Estimated by a model fitted to DFT

| crystal | functional | remark | work of separation [J/m²] |
|---|---|---|---|
| BaZnO2(0001) with a MgBe2N2(0001) overlayer | ML-predicted r2SCAN+rVV10 | - | 0.76 |
| I-43d Cu15Si4(100) on P6/mmm LaZn5(11-21) | ML-predicted r2SCAN+rVV10 | - | 2.67 |
| F-43m CdS(100) on Fdd2 Sr3As4(110) | ML-predicted r2SCAN+rVV10 | - | 0.89 |
| Ti6Ge5(010) with a RuB2(110) overlayer | ML-predicted r2SCAN+rVV10 | - | 3.37 |
| WC(10-10) with a HgIn(01-12) overlayer | ML-predicted r2SCAN+rVV10 | - | 1.69 |
| La2O2Te(102) with a PdP2O6(210) overlayer | ML-predicted r2SCAN+rVV10 | - | 1.32 |
| SrHfO3(010) with a TaS2(0001) overlayer | ML-predicted r2SCAN+rVV10 | this method failed a lab check: work of separation | 0.75 |
| LaYO3(001) with a V8N(100) overlayer | ML-predicted r2SCAN+rVV10 | this method failed a lab check: work of separation | 2.47 |
| Fd-3m SrPd2(100) on Pm-3m ErMg(110) | ML-predicted r2SCAN+rVV10 | - | 2.67 |
| PtSb(10-10) with a ScPd3(100) overlayer | ML-predicted r2SCAN+rVV10 | - | 2.4 |
| Hf2Ge(211) with a TiAlN2(001) [rock salt (100)] overlayer | ML-predicted r2SCAN+rVV10 | - | 2.59 |
| BaTiF6(01-12) with an YbHg(100) overlayer | ML-predicted r2SCAN+rVV10 | this method failed a lab check: work of separation | 1.43 |
| NiAl(110) on top of MoN-ended δ-MoN-type MoN(11−20) | ML-predicted r2SCAN+rVV10 | this method has passed no lab check, and failed one on pairs that react | 2.8 |
| BaZnF4(110) with a Mo2B(101) overlayer | ML-predicted r2SCAN+rVV10 | this method failed a lab check: work of separation | 1.6 |
| LiI(100) with a LaCuOS(001) overlayer | ML-predicted r2SCAN+rVV10 | - | 0.81 |
| Cmc21 Bi2GeO5(100) on Pnma Cs2S(100) | ML-predicted r2SCAN+rVV10 | - | 0.32 |